# Approximate values from a learned model for possibly hypothetical materials

We ran an ML model of a dielectric-dependent hybrid + SOC on β-Al0.75Ga1.25O3/β-Al0.25In0.25Ga1.5O3 on β-Al0.75In0.25GaO3(010) (remark: this method failed a lab check) and found that its CBO (β-Al0.25In0.25Ga1.5O3 relative to β-Al0.75Ga1.25O3) is -0.79 eV.
We ran an ML model of a dielectric-dependent hybrid + SOC on β-In0.25Ga1.75O3/β-Al0.75Ga1.25O3 on β-AlGaO3(010) (remark: this method failed a lab check) and found that its CBO (β-Al0.75Ga1.25O3 relative to β-In0.25Ga1.75O3) is 1.13 eV.
We ran an ML model of a dielectric-dependent hybrid + SOC on the LaScO3–Ba0.5Pb0.5Hf0.25Ti0.75O3 heterointerface grown on Ba0.5Pb0.5SnO3(001) (remark: this method failed a lab check) and found that its CBO (Ba0.5Pb0.5Hf0.25Ti0.75O3 relative to LaScO3) is -2.74 eV.
We ran an ML model of a dielectric-dependent hybrid + SOC on KTaO3/Na0.5Ag0.5TaO3 on La0.5Bi0.5Al0.25Sc0.75O3(001) (remark: this method failed a lab check) and found that its CBO (Na0.5Ag0.5TaO3 relative to KTaO3) is 0.29 eV.